Rough figures, taken from calculations and perturbed at random.

If approximate HSE06 is used for B on Be's site next to F on O's site in wurtzite BeO (P63mc) (remark: B_Be–F_O can rearrange into a lower defect), the resulting binding energy (positive if they attract) (between neutral defects) is about 2.84 eV.
The predicted binding energy (positive if they attract) (between neutral defects) for C on O's site next to La on Zr's site in monoclinic ZrO2 (P21/c), using approximate HSE06, is 2.64 eV.
The approximate HSE06 value of the binding energy (positive if they attract) (between neutral defects) for Al on Ge's site next to P on Ge's site in diamond-cubic Ge (Fd-3m) is 1.65 eV.
The table lists the approximate HSE06 binding energy (positive if they attract) (between neutral defects) for barium replacing hafnium next to sulfur replacing oxygen in baddeleyite-type hafnium(IV) oxide (remark: the host may rearrange around Ba_Hf(0)) as 2.81 eV.
If you need the binding energy (positive if they attract) (between neutral defects) for gallium replacing germanium next to antimony replacing germanium in rutile germanium(IV) oxide (#136), approximate HSE06 gives about 3.83 eV.
The table lists the approximate HSE06 binding energy (positive if they attract) (between neutral defects) for F on O's site next to Mg on Hf's site in HfZrO4 (Pc, an ordered alloy) (remark: the host may rearrange around Mg_Hf(0)) as about 4.93 eV.
Approximate HSE06 binding energy (positive if they attract) (between neutral defects) for a nitrogen-on-oxygen antisite next to an interstitial hydrogen atom in disilicon dinitride oxide (Si₂N₂O) (#36): 5.29 eV.
Within approximate HSE06, the binding energy (positive if they attract) (between neutral defects) for Lu on Hf's site next to Zr on Hf's site in monoclinic HfO2 (P21/c) comes to about -0.43 eV.
The entry for aluminum replacing zinc next to gallium replacing zinc in zinc monoxide (ZnO) records the approximate HSE06 binding energy (positive if they attract) (between neutral defects) as -1.08 eV.
Next is a sulfur vacancy next to an interstitial hydrogen atom in 2H-tungsten(IV) sulfide (#194), where approximate HSE06 puts the binding energy (positive if they attract) (between neutral defects) at about 1.7 eV.
For reference, the approximate HSE06 binding energy (positive if they attract) (between neutral defects) for tin replacing germanium next to a germanium vacancy in zinc-blende Si₀.₅Ge₀.₅ (an ordered alloy) (remark: Sn_Ge–v_Ge(0) can rearrange into a lower defect; Sn_Ge(0) can rearrange into a lower defect; v_Ge(0) can rearrange into a lower defect) is 0.13 eV.
For a system consisting of carbon replacing oxygen next to tantalum replacing hafnium in baddeleyite-type hafnium(IV) oxide, the approximate HSE06 binding energy (positive if they attract) (between neutral defects) is about 2.71 eV.
